Calculated results with some random noise added

At the approximate HSE06 level, B on Si's site next to interstitial Ni in diamond cubic Si [Fd-3m] shows a complex binding energy for (B<sub>Si</sub>–Ni<sub>i</sub>)′ formed from B<sub>Si</sub>′ + Ni<sub>i</sub><sup>×</sup> (positive = bound) of -0.01 eV. At the approximate HSE06 level, the V<sub>B</sub>–C<sub>As</sub> center in c-BAs shows a complex binding energy for Fermi energy at the conduction band edge (positive = bound) of -0.63 eV. According to approximate HSE06, the P<sub>Ge</sub>–C<sub>Si</sub> center in zinc-blende Si<sub>0.5</sub>Ge<sub>0.5</sub> (ordered mixed crystal) (remark: C_Si–P_Ge(0) can rearrange into a lower defect; C_Si(0) can rearrange into a lower defect) has a complex binding energy for neutral pair from neutral constituents (positive = bound) of 0.25 eV. According to approximate HSE06, the Nb<sub>Sn</sub>–N<sub>O</sub> center in rutile SnO<sub>2</sub> has a complex binding energy for neutral pair from neutral constituents (positive = bound) of 1.21 eV. According to approximate HSE06, the S<sub>O</sub>–F<sub>O</sub> center in monoclinic HfO<sub>2</sub> (remark: a level of F_O–S_O may be missing) has a complex binding energy for neutral pair from neutral constituents (positive = bound) of 0.28 eV. At the approximate HSE06 level, the V<sub>In</sub>–Zn<sub>Ga</sub> center in CuAu-type In<sub>0.5</sub>Ga<sub>0.5</sub>As (ordered mixed crystal) (remark: Zn_Ga–v_In(0) can rearrange into a lower defect; the host may rearrange around Zn_Ga–v_In(0); v_In can rearrange into a lower defect) shows a complex binding energy for Fermi energy at mid-gap (positive = bound) of 0.52 eV. According to approximate HSE06, the H<sub>i</sub>–B<sub>Al</sub> center in wurtzite AlN [P6<sub>3</sub>mc] has a complex binding energy for neutral pair from neutral constituents (positive = bound) of 1.46 eV. According to approximate HSE06, the V<sub>Al</sub>–N<sub>O</sub> center in rhombohedral LaAlO<sub>3</sub> (remark: the host may rearrange around v_Al(-1)) has a complex binding energy for (N<sub>O</sub>–V<sub>Al</sub>)<sup>••</sup> formed from N<sub>O</sub><sup>•••</sup> + V<sub>Al</sub>′ (positive = bound) of 5.91 eV. According to approximate HSE06, the Ti<sub>Hf</sub>–F<sub>O</sub> center in tetragonal Hf1 O4 Si1 [I4<sub>1</sub>/amd] has a complex binding energy for (F<sub>O</sub>–Ti<sub>Hf</sub>)<sup>•</sup> formed from F<sub>O</sub><sup>•</sup> + Ti<sub>Hf</sub><sup>×</sup> (positive = bound) of 0.2 eV. According to approximate HSE06, the N<sub>C</sub>–Mg<sub>Si</sub> center in 4H-SiC has a complex binding energy for (Mg<sub>Si</sub>–N<sub>C</sub>)<sup>×</sup> formed from Mg<sub>Si</sub>′ + N<sub>C</sub><sup>•</sup> (positive = bound) of 1.32 eV. At the approximate HSE06 level, the Li<sub>i</sub>–In<sub>Ga</sub> center in α-GaN shows a complex binding energy for (In<sub>Ga</sub>–Li<sub>i</sub>)<sup>•</sup> formed from In<sub>Ga</sub><sup>×</sup> + Li<sub>i</sub><sup>•</sup> (positive = bound) of 0.18 eV. At the approximate HSE06 level, the Li<sub>i</sub>–Al<sub>Ge</sub> center in α-Ge shows a complex binding energy for (Al<sub>Ge</sub>–Li<sub>i</sub>)<sup>×</sup> formed from Al<sub>Ge</sub>′ + Li<sub>i</sub><sup>•</sup> (positive = bound) of 0.29 eV. At the approximate HSE06 level, B on Si's site next to Si on N's site in beta-Si3N4 [P63/m] (remark: B_Si–Si_N(-2) can rearrange into a lower defect; B_Si–Si_N can rearrange into a lower defect) shows a complex binding energy for (B<sub>Si</sub>–Si<sub>N</sub>)′′ formed from B<sub>Si</sub>′ + Si<sub>N</sub>′ (positive = bound) of 0.28 eV. At the approximate HSE06 level, the Sc<sub>Hf</sub>–Ga<sub>Hf</sub> center in monoclinic ordered Hf<sub>0.5</sub>Zr<sub>0.5</sub>O<sub>2</sub> [Pc] (ordered mixed crystal) (remark: the host may rearrange around Ga_Hf–Sc_Hf(0)) shows a complex binding energy for (Ga<sub>Hf</sub>–Sc<sub>Hf</sub>)<sup>×</sup> formed from Ga<sub>Hf</sub><sup>×</sup> + Sc<sub>Hf</sub><sup>×</sup> (positive = bound) of 0.98 eV. At the approximate HSE06 level, the N<sub>O</sub>–Ge<sub>Ga</sub> center in β-Ga<sub>2</sub>O<sub>3</sub> shows a complex binding energy for neutral pair from neutral constituents (positive = bound) of 2.59 eV. According to approximate HSE06, C on O's site next to a vacancy of O in alpha-quartz SiO2 [P3221] (remark: C_O–v_O(+1) has rearranged away from the named sites) has a complex binding energy for (C<sub>O</sub>–V<sub>O</sub>)<sup>•</sup> formed from C<sub>O</sub><sup>•</sup> + V<sub>O</sub><sup>×</sup> (positive = bound) of 3.75 eV. According to approximate HSE06, the H<sub>i</sub>–N<sub>O</sub> center in hexagonal GeO<sub>2</sub> has a complex binding energy for Fermi energy at mid-gap (positive = bound) of 1.89 eV. At the approximate HSE06 level, the H<sub>i</sub>–C<sub>B</sub> center in cubic B1 N1 [F-43m] shows a complex binding energy for (C<sub>B</sub>–H<sub>i</sub>)<sup>•</sup> formed from C<sub>B</sub><sup>•</sup> + H<sub>i</sub><sup>×</sup> (positive = bound) of 2.04 eV. According to approximate HSE06, the Zn<sub>Al</sub>–F<sub>O</sub> center in α-Al<sub>2</sub>O<sub>3</sub> [R-3c] has a complex binding energy for Fermi energy at the valence band edge (positive = bound) of -0.03 eV.